Estimated by a model fitted to DFT

I4/mmm NbPd₃(001)/Im-3m molybdenum(100)
functional: ML-r2SCAN+rVV10
work of separation: 4.9 J/m²

Pm-3m ZrRh3(111) on P63mc BeO(0001)A
functional: ML-r2SCAN+rVV10
remark: this method failed a lab check: work of separation
work of separation: 2.04 J/m²

P4/mmm CoPt(100)/Pm-3m NdZn(110)
functional: ML-r2SCAN+rVV10
work of separation: 3.97 J/m²

Fm-3m NiSi2(111) on Fm-3m K2Te(111)
functional: ML-r2SCAN+rVV10
remark: this method failed a lab check: work of separation
work of separation: 0.38 J/m²

Pnma Ru₄Si₃(001)/Pnma nickel germanide (101)
functional: ML-r2SCAN+rVV10
work of separation: 3.42 J/m²

Fm-3m thorium monophosphide (100)/Pm-3m TiTc(100)
functional: ML-r2SCAN+rVV10
work of separation: 3.32 J/m²

P4/mbm Hf₃Ge₂(110)/Pnnm Zr₂Se(110)
functional: ML-r2SCAN+rVV10
work of separation: 3.21 J/m²

I4/mmm TaNi₂(110)/P6₃mc lead iodide (0001) [4H polytype]
functional: ML-r2SCAN+rVV10
remark: this method failed a lab check: work of separation
work of separation: 0.7 J/m²

Pm-3m cobalt aluminide (110)/Pnma lanthanum gallate (100)
functional: ML-r2SCAN+rVV10
remark: this method failed a lab check: work of separation
work of separation: 1.49 J/m²

Im-3m tantalum(100)/Fm-3m copper(100)
functional: ML-r2SCAN+rVV10
work of separation: 3.65 J/m²

I4122 CdAs2(110) on R-3 ZnPtF6(01-12)
functional: ML-r2SCAN+rVV10
work of separation: 0.94 J/m²

Pm-3m Cu3Au(111) on Fm-3m NaI(110)
functional: ML-r2SCAN+rVV10
remark: this method failed a lab check: work of separation
work of separation: 0.56 J/m²

Im-3m chromium(100)/I4/mmm Ba₃In₂O₆(001)
functional: ML-r2SCAN+rVV10
remark: this method failed a lab check: work of separation
work of separation: 1.29 J/m²

P2/c zinc tungstate (010)/P4/nmm bismuth oxyfluoride (001)
functional: ML-r2SCAN+rVV10
work of separation: 0.54 J/m²

Fm-3m lithium bromide (100)/I4/mcm Ba₃TiS₅(001)
functional: ML-r2SCAN+rVV10
work of separation: 0.37 J/m²

P-3m1 titanium ditelluride (0001)/P-3m1 tantalum hemicarbide (0001)
functional: ML-r2SCAN+rVV10
work of separation: 1.84 J/m²

R-3m PtCoO₂(11-20)/P6₃/mmc Hf₃Al₃C₅(0001)
functional: ML-r2SCAN+rVV10
work of separation: 3.51 J/m²

Cmcm zirconium digermanide (001)/Pm-3m TbMg(100)
functional: ML-r2SCAN+rVV10
work of separation: 2.54 J/m²

Pm-3m PrCd(110)/Pnma yttrium orthoferrite (001)
functional: ML-r2SCAN+rVV10
remark: this method failed a lab check: work of separation
work of separation: 2.5 J/m²

Fm-3m lanthanum(100)/Cmcm vanadium monoboride (010)
functional: ML-r2SCAN+rVV10
work of separation: 2.85 J/m²

P6₃/mmc V₂GaC(10-10)/P6/mmm tantalum diboride (10-11)
functional: ML-r2SCAN+rVV10
work of separation: 1.7 J/m²

Fd-3m LuRh₂(100)/Im-3m iron(110)
functional: ML-r2SCAN+rVV10
work of separation: 3.87 J/m²

film of cadmium(0001) on TiSi-terminated pentatitanium trisilicide (10−11)
functional: ML-r2SCAN+rVV10
remark: this method has passed no lab check, and failed one on pairs that react
work of separation: 2.02 J/m²

P4/nmm lanthanum oxybromide (001)/Imma zinc orthostannate (001) [spinel (100)]
functional: ML-r2SCAN+rVV10
work of separation: 0.33 J/m²

Pm-3m TaIr₃(110)/Pm-3m scandium trialuminide (111)
functional: ML-r2SCAN+rVV10
work of separation: 4.77 J/m²

Fm-3m NdS(100) on P21/m Bi2In4S9(001)
functional: ML-r2SCAN+rVV10
remark: this method failed a lab check: work of separation
work of separation: 1.25 J/m²

P-1 Nb₂Se₉(001)/P6₃/mmc lanthanum fluoride selenide (10-10)
functional: ML-r2SCAN+rVV10
work of separation: 0.36 J/m²

Pm-3m TmMg(110)/Pm-3n niobium-germanium(100)
functional: ML-r2SCAN+rVV10
work of separation: 2.98 J/m²

Pm-3m ErMg(100)/P6₄22 tantalum disilicide (10-11)
functional: ML-r2SCAN+rVV10
work of separation: 3.32 J/m²

Fm-3m Ir(110) on I4/mmm Pa(110)
functional: ML-r2SCAN+rVV10
work of separation: 6.6 J/m²

film of Cu₃Au(111) on niobium monoxide (110)
functional: ML-r2SCAN+rVV10
remark: this method has passed no lab check, and failed one on pairs that react
work of separation: 2.99 J/m²

F-43m aluminum arsenide (110)/Fm-3m lithium bromide (100)
functional: ML-r2SCAN+rVV10
work of separation: 0.39 J/m²